Calculated results with some random noise added

approximate HSE06 gives Y substituting for Hf and one La atom in place of a host Zr atom side by side in Hf0.5Zr0.5O2 in hafnia's polar orthorhombic form, with Hf and Zr in alternate (001) planes (remark: the host may rearrange around La_Zr–Y_Hf(+1); the host may rearrange around La_Zr(+1)) a binding energy for La_Zr(+1) + Y_Hf(0) → La_Zr–Y_Hf(+1) of 0.78 eV. approximate HSE06 predicts that the nearest-neighbour configuration of Cl substituting for C and C at an interstitial site in 4H-SiC (remark: Cl_C–C_i(0) has rearranged away from the named sites; Cl_C–C_i(-1) has rearranged away from the named sites) has a transition level below conduction band (0/-1) of 0.02 eV. approximate HSE06 gives a single O interstitial and one Si atom in place of a host N atom side by side in β-Si3N4 (remark: Si_N–O_i(+3) can rearrange into a lower defect; the host may rearrange around Si_N–O_i(+3); Si_N–O_i can rearrange into a lower defect) a stabilization energy of the pair in Si_N(+2) + O_i(+1) → Si_N–O_i(+3) of 4.85 eV. approximate HSE06 gives substitutional Al on the Zn site next to a vacancy on the S sublattice in zinc-blende ZnS (F-43m) a E(+1/-1) − E_VBM of 1.52 eV. approximate r2SCAN predicts that the -5 state of vacancy-assisted In on Hf sites (with V_Hf) in HfO2 (monoclinic) (remark: The guest and the vacancy have formal charges of one sign, so they may repel, and be kept together only by the definition) has a migration barrier (along [0 0 1]) of 3.06 eV. approximate HSE06 gives a single Zr atom replacing Al next to Cl occupying one O site in α-Al2O3 (R-3c) a binding energy (positive if they attract) (between neutral defects) of 1.57 eV. approximate HSE06 gives the B_Ga substitutional defect with substitutional Ca on the Ga site as its nearest neighbour in wurtzite GaN an energy lowering upon pairing, B_Ga(0) + Ca_Ga(0) → B_Ga–Ca_Ga(0) of 1.12 eV. approximate HSE06 predicts that C on N's site next to a vacancy of N in BN (F-43m) (remark: C_N–v_N can rearrange into a lower defect) has a transition level above valence band (+2/+1) of 1.16 eV. approximate HSE06 predicts that a complex of Ca on the Zr site and substitutional Cl on the O sublattice in m-ZrO2 has a pair binding energy (Ca_Zr(-2) + Cl_O(0) → Ca_Zr–Cl_O(-2)) of 0.66 eV. approximate HSE06 gives B on the Si sublattice adjacent to the Ge_Si substitutional defect in α-quartz SiO2 a binding energy (positive if they attract) (Fermi level at the valence band's top) of 0.16 eV. approximate HSE06 gives gallium on the indium site next to a F_i interstitial in bixbyite In2O3 (Ia-3) (remark: Ga_In–F_i(+2) can rearrange into a lower defect; Ga_In–F_i can rearrange into a lower defect; F_i(+1) can rearrange into a lower defect; F_i can rearrange into a lower defect) a pair binding energy at total charge +2 of 0.71 eV. approximate r2SCAN predicts that Ti_Pt–V_Pt pair in fcc Pt (remark: The lowest form has the vacancy as far from the guest as the definition allows, so they may repel, and be kept together only by the definition) has a migration enthalpy (in all three dimensions) of 1.6 eV.